{"compound": "FeVO2(OH)2", "space_group": "Pm", "method": "ML-r²SCAN+U and HSE06", "frequency of the most intense IR-active phonon [cm^-1]": 2448}
{"compound": "RbNbF6", "space_group": "R-3", "method": "ML-r²SCAN+U", "lattice vibrational free energy at 200 K [meV per atom]": 23.4}
{"compound": "Nd3(BO3)S3", "space_group": "P-1", "method": "ML-r²SCAN and PBEsol", "intensity of the strongest IR band [km/mol]": 1626}
{"compound": "Cd3In2S6", "space_group": "No. 123", "method": "ML-r²SCAN+rVV10", "tensile modulus [GPa]": 41.1}
{"compound": "Ca3Cr2SO12", "space_group": "No. 14", "method": "ML-DD-r²SCANH with spin-orbit coupling", "E_g^dir − E_g (DD-r2SCANH) [eV]": 0.013}
{"compound": "BiSnVO6", "space_group": "No. 102", "method": "ML-r²SCAN+U and HSE06", "elastic constant C11 [GPa]": 225}
{"compound": "NaSrLaCl6", "space_group": "P-31c", "method": "ML-r²SCAN+rVV10 shifted to the HSE06 gap", "long-wavelength index of refraction": 1.65}
{"compound": "CaBOF3", "space_group": "No. 14", "method": "ML-DFT-r2SCAN", "ionic contribution to the dielectric constant": 5.2}
{"compound": "CaPd3Ge2", "space_group": "No. 12", "method": "ML-DFT-r2SCAN", "E_form (SOC) [eV atom⁻¹]": -0.71}
{"compound": "orthorhombic platinum dioxide (110)/hexagonal SrTa4O11(11-20)", "method": "ML-r²SCAN+rVV10", "shortest nearest-neighbour distance across the interface [angstrom]": 1.94}
{"compound": "Sm2Ni2GeO7", "space_group": "No. 113", "method": "ML-DFT-r2SCAN", "m_e* in the ab plane [m_0]": 0.67}
{"compound": "MgRh6P4", "space_group": "No. 187", "method": "ML-DFT-r2SCAN", "imaginary part of the dielectric constant due to interband transitions at 1.25 eV": 22.0}